Surrogate-model predictions

compound  functional  remark  work of separation [J/m^2]
Cmc21 ZrGeTe4(010) on a Pnma CaZrO3(100) substrate  estimated r²SCAN+rVV10  -  0.42
Pnma PtGe(101) on a Fm-3m InTe(111) substrate  estimated r²SCAN+rVV10  -  1.65
Pnma TiB(001) on a Pnnm CuSe2(010) substrate  estimated r²SCAN+rVV10  -  3.28
Pb(111)/C54-structured TiSi2(010)  estimated r²SCAN+rVV10  this method has passed no lab check, and failed one on pairs that react  1.26
P4/mmm TaRu(101) on a F-43m CdTe(111)A substrate  estimated r²SCAN+rVV10  this method failed a lab check: work of separation  1.64
P42/mnm RuO2(100) on a R-3m Ba2PCl(01-12) substrate  estimated r²SCAN+rVV10  this method failed a lab check: work of separation  1.04
Ga(010)/Ti-terminated CaTiO3(010)  estimated r²SCAN+rVV10  this method failed a lab check: a work of adhesion's change between two substrates  0.89
Cmcm ScSi(111) on P6/mmm LaZn5(10-10)  estimated r²SCAN+rVV10  -  2.08
I4/mmm Th2N2Te(101) on Fm-3m TbN(100)  estimated r²SCAN+rVV10  -  1.11
Pm-3m BaNbO3(110) on I4/mmm WSi2(001)  estimated r²SCAN+rVV10  -  1.77
P-3m1 Co2AlSi2(0001) on a P-6m2 LiPd(0001) substrate  estimated r²SCAN+rVV10  -  3.1
Cmcm Hf3AlN(021) on Pmc21 AlGaN2(010) [wurtzite (10-10)]  estimated r²SCAN+rVV10  this method failed a lab check: work of separation  3.35
Fm-3m Co2MnSi(111) on a R-3m LiPb(11-20) substrate  estimated r²SCAN+rVV10  -  2.32
P41212 TeO2(110) on a R-3m BaGeF6(10-10) substrate  estimated r²SCAN+rVV10  -  0.41
I41/amd MoB(001) on a Pnma SnSe(100) substrate  estimated r²SCAN+rVV10  this method failed a lab check: work of separation  1.04
Pm-3m KTaO3(110) on a P-43m Cu3TaTe4(100) substrate  estimated r²SCAN+rVV10  -  0.62
P6/mmm YbSi2(11-20) on a P63/m Nb3Se4(11-20) substrate  estimated r²SCAN+rVV10  -  0.91
Cmcm BaPd(010) on P4mm PbTiO3(100)  estimated r²SCAN+rVV10  this method failed a lab check: work of separation  1.05
P6/mmm YSi2(11-20) on P63mc CdS(10-10)  estimated r²SCAN+rVV10  this method failed a lab check: work of separation  0.93
P-6m2 TaN(10-10) on a Cmc21 Sr2Nb2O7(010) substrate  estimated r²SCAN+rVV10  this method failed a lab check: work of separation  0.88
R-3m KLaS2(10-11) on I-42d ZnSiAs2(110)  estimated r²SCAN+rVV10  -  0.3
Ir(001)/HfC(110)  estimated r²SCAN+rVV10  this method has passed no lab check, and failed one on pairs that react  5.51
Fm-3m Co2FeAl(100) on a F-43m GaSb(100) substrate  estimated r²SCAN+rVV10  this method failed a lab check: work of separation  2.65
C2/m Ga4GeO8(001) on a P63mc ZnO(0001)B substrate  estimated r²SCAN+rVV10  -  1.71